Machine-learning estimates, not calculations

When Re interstitial migration in wurtzite beryllium oxide (P6_3mc, No. 186) (+2 charge state) is calculated with estimated HSE06 hybrid DFT, the migration barrier is 2.24 eV.
When Nb on Y's site next to interstitial Cu in cubic Y2O3 (Ia-3) is calculated with ML-HSE06 hybrid DFT (remark: shallow levels aren't counted), the (+3/+2) defect level above the top of the valence band is 3.23 eV.
When As interstitial migration in zinc-blende ZnTe (F-43m, No. 216) (-1 charge state) is calculated with ML-r2SCAN meta-GGA, the migration barrier is 0.69 eV.
When a substitutional Te atom neighboring an interstitial vanadium atom in diamond cubic silicon (Fd-3m, No. 227) is calculated with ML-predicted HSE06 hybrid DFT, the pairing energy for n-type limit, EF = Ec (positive = bound) is 0.98 eV.
When N_Ge–Be_i in germanium-I is calculated with ML-predicted HSE06 hybrid DFT, the pairing energy for N_Ge[-1] + Be_i[0] → (N_Ge-Be_i)[-1] (positive = bound) is 1.87 eV.
When Sc_Hf–Co_i in monoclinic hafnium oxide is calculated with ML-estimated HSE06 hybrid DFT, the pairing energy for neutral defects (positive = bound) is 4.03 eV.
When Ba_Zr–Y_Zr in m-zirconia is calculated with ML-estimated HSE06 hybrid DFT (remark: shallow levels aren't counted), the (+1/0) defect level above the top of the valence band is 0.48 eV.
We ran ML-predicted HSE06 hybrid DFT on In_Zn–Nb_Zn in zincite (zinc oxide) (remark: shallow levels aren't counted) and found that its (+3/+2) defect level above the top of the valence band is 1.56 eV.
When Ga_C–Mg_C in diamond (carbon) is calculated with ML-estimated HSE06 hybrid DFT, the pairing energy for neutral defects (positive = bound) is 4.69 eV.
When C_As–Y_Ga in zinc-blende gallium arsenide is calculated with ML-estimated HSE06 hybrid DFT, the pairing energy for n-type limit, EF = Ec (positive = bound) is 0.31 eV.
When Mn_i–Mn_i in cuprite (cuprous oxide) is calculated with ML-HSE06 hybrid DFT (remark: shallow levels aren't counted), the (+2/+1) defect level above the top of the valence band is 0.83 eV.
We ran estimated HSE06 hybrid DFT on interstitial H next to interstitial K in α-quartz SiO2 (P3221) and found that its pairing energy for neutral defects (positive = bound) is 4.64 eV.